Learned estimates of DFT results for possibly hypothetical materials (not first-principles results).

Formula  Space group  Method  Remark  Result
pyrite-type copper disulfide (100)/thortveitite-type indium disilicate (110) contact  -  ML-r2SCAN+rVV10 with HSE06 band edges  this method failed a lab check  n-SBH 1.88 eV
In0.625Al0.1875Ga0.1875As/In0.75Al0.1875Ga0.0625As on a (001) InAs0.375P0.625 substrate  -  ML-HSE06 + spin-orbit coupling  this method failed a lab check  hole barrier from In0.625Al0.1875Ga0.1875As into In0.75Al0.1875Ga0.0625As 0.00 eV
orthorhombic Ba1 Ga2 K2 Ni1 Pt2 S2  Pmma, no. 51  ML-DFT (r2SCAN)  -  predicted band gap 0.00 eV
glassy Nb–Si–O (18.2 at.% Nb, 12.1 at.% Si and 69.7 at.% O)  -  ML-r2SCAN+rVV10  a learned potential made the glass  Young's modulus 59 GPa